According to ML-r²SCAN, with HSE06's ε∞, TaMnHoSrO₆ [Pc] has a low-frequency dielectric constant of 23.7.
According to ML-r²SCAN and r²SCAN+rVV10, Bi₂Te₂Se [P2₁/m] has a low-frequency dielectric constant of 94.
According to ML-r2SCAN, CrSi₃P₃ [P2₁] has a low-frequency dielectric constant of 18.2.
According to ML-r²SCAN+U+rVV10 and HSE06, CoN₄H₁₀V₂O₈ [P1̄] has a low-frequency dielectric constant of 6.30.